* TlBiS2 (01-12) [R-3m] with a TmOI (001) [P4/nmm] overlayer, coincidence cell 2: ML-r2SCAN+rVV10 (remark: this method failed a lab check) work of separation W_sep 0.2 J/m2
* BaB2Se6 (001) [Cmce] with a WN (0001) [P-6m2] overlayer: ML-r2SCAN+rVV10 (remark: this method failed a lab check) work of separation W_sep 2.5 J/m2
* LaMg3 (110) [Fm-3m] with a Co (111) [Fm-3m] overlayer: ML-r2SCAN+rVV10 (remark: this method failed a lab check) work of separation W_sep 3.0 J/m2
* Ba2Nb5O9 (001) [P4/mmm] with an ErMg (100) [Pm-3m] overlayer: ML-r2SCAN+rVV10 (remark: this method failed a lab check) work of separation W_sep 2.5 J/m2
* NdCd (110) [Pm-3m] with an AlAs (110) [F-43m] overlayer, coincidence cell 4: ML-r2SCAN+rVV10 (remark: this method failed a lab check) work of separation W_sep 1.8 J/m2
* Li2O (111) [Fm-3m] with an InSb (110) [F-43m] overlayer: ML-r2SCAN+rVV10 (remark: this method failed a lab check) work of separation W_sep 0.2 J/m2
* Cs2ZrCl6 (100) [Fm-3m] with a GeTe (11-20) [R3m] overlayer: ML-r2SCAN+rVV10 (remark: this method failed a lab check) work of separation W_sep 0.2 J/m2
* Fm-3m CoSi2(111) on F-43m InAs(110), fit 2: ML-r2SCAN+rVV10 (remark: this method failed a lab check) work of separation W_sep 1.2 J/m2
* CuGaSe2 (110) [I-42d] with an YZn (110) [Pm-3m] overlayer: ML-r2SCAN+rVV10 (remark: this method failed a lab check) work of separation W_sep 2.0 J/m2
* Ti3AlN (111) [Pm-3m] with a CdF2 (110) [Fm-3m] overlayer: ML-r2SCAN+rVV10 (remark: this method failed a lab check) work of separation W_sep 3.3 J/m2
* KInTe2 (211) [I4/mcm] with an InTaO4 (010) [P2/c] overlayer: ML-r2SCAN+rVV10 (remark: this method failed a lab check) work of separation W_sep 0.7 J/m2
* ZrSiO4 (110) [I41/amd] with a Na (110) [Im-3m] overlayer: ML-r2SCAN+rVV10 (remark: this method failed a lab check) work of separation W_sep 0.7 J/m2
* TaSi2 (10-10) [P6422] with a Pt (111) [Fm-3m] overlayer, coincidence cell 3: ML-r2SCAN+rVV10 (remark: this method failed a lab check) work of separation W_sep 4.9 J/m2
* Fm-3m PbF2(111) on I-42d CuPN2(101): ML-r2SCAN+rVV10 (remark: this method failed a lab check) work of separation W_sep 1.0 J/m2
* Pt2Si (112) [I4/mmm] with a CuAlSe2 (110) [I-42d] overlayer: ML-r2SCAN+rVV10 (remark: this method failed a lab check) work of separation W_sep 1.5 J/m2
* SrIn2P2 (0001) [P63/mmc] with a ThGe (100) [Fm-3m] overlayer: ML-r2SCAN+rVV10 (remark: this method failed a lab check) work of separation W_sep 1.6 J/m2
* P63mc MoN(10-11) on I-42d CuGaTe2(103): ML-r2SCAN+rVV10 (remark: this method failed a lab check) work of separation W_sep 1.8 J/m2
* Th2N2Te (101) [I4/mmm] with a LaPd3 (110) [Pm-3m] overlayer: ML-r2SCAN+rVV10 (remark: this method failed a lab check) work of separation W_sep 1.9 J/m2
* WC (10-11) [P-6m2] with a Rb2Se (110) [Fm-3m] overlayer: ML-r2SCAN+rVV10 (remark: this method failed a lab check) work of separation W_sep 1.2 J/m2
* Si3N4 (10-10) [P63/m] with a Ba2SnO4 (001) [I4/mmm] overlayer: ML-r2SCAN+rVV10 (remark: this method failed a lab check) work of separation W_sep 2.0 J/m2
* R-3m SrCN2(01-12) on Pnma Sb2Se3(100): ML-r2SCAN+rVV10 (remark: this method failed a lab check) work of separation W_sep 0.3 J/m2
* Fm-3m TaN(100) on C2/c Nb2O5(100): ML-r2SCAN+rVV10 (remark: this method failed a lab check) work of separation W_sep 2.2 J/m2
* P63/mcm Zr5Ge3(10-10) on Fm-3m CaS(100), fit 2: ML-r2SCAN+rVV10 (remark: this method failed a lab check) work of separation W_sep 1.2 J/m2
* CoO (100) [Fm-3m] with a TaSi2 (10-10) [P6422] overlayer: ML-r2SCAN+rVV10 (remark: this method failed a lab check) work of separation W_sep 2.4 J/m2
* I41/amd Sn(100) on P31c Si3N4(10-10): ML-r2SCAN+rVV10 (remark: this method failed a lab check) work of separation W_sep 1.5 J/m2
* BeO (10-10) [P63mc] with an InP (111)B [F-43m] overlayer: ML-r2SCAN+rVV10 (remark: this method failed a lab check) work of separation W_sep 0.6 J/m2
* SrTiO3 (110) [Pm-3m] with a SrHCl (001) [P4/nmm] overlayer, coincidence cell 2: ML-r2SCAN+rVV10 (remark: this method failed a lab check) work of separation W_sep 0.5 J/m2
* P42/mnm MoO2(001) on Pnma CaZrO3(010): ML-r2SCAN+rVV10 (remark: this method failed a lab check) work of separation W_sep 2.4 J/m2
* Pa-3 PtP2(110) on I41md TaAs(001), fit 3: ML-r2SCAN+rVV10 (remark: this method failed a lab check) work of separation W_sep 4.1 J/m2
* NdSF (001) [P4/nmm] with a Ta3N5 (110) [Cmcm] overlayer: ML-r2SCAN+rVV10 (remark: this method failed a lab check) work of separation W_sep 0.8 J/m2
* CaTe (100) [Fm-3m] with a CdS (110) [F-43m] overlayer: ML-r2SCAN+rVV10 (remark: this method failed a lab check) work of separation W_sep 0.5 J/m2
* R-3m NaErS2(10-14) on Pm-3m LaAlO3(110): ML-r2SCAN+rVV10 (remark: this method failed a lab check) work of separation W_sep 0.9 J/m2